Surrogate-model predictions

With surrogate HSE06, we obtain for O in place of one Zr atom next to a K interstitial in monoclinic ZrO2 [P21/c] a complex binding energy, O_Zr(-3) + K_i(+1) → O_Zr–K_i(-2) of 2.06 eV.